Estimated by a model fitted to DFT

We ran surrogate r2SCAN+rVV10 on P6/mmm ZrB2(10-11) on P4/nmm HfSiS(001) and found that its work of separation is 0.96 J/m².
When a Cu (100)/Co2AlSi2 (11-20) junction is calculated with surrogate r2SCAN+rVV10, the work of separation is 3.06 J/m².
When a VB (111)/Ho (10-10) junction is calculated with surrogate r2SCAN+rVV10, the work of separation is 3.43 J/m².
When Ir(001) on CaO(110) (rock salt structure) is calculated with surrogate r2SCAN+rVV10 (remark: this method failed a lab check: a work of adhesion's change between two substrates), the work of separation is 2 J/m².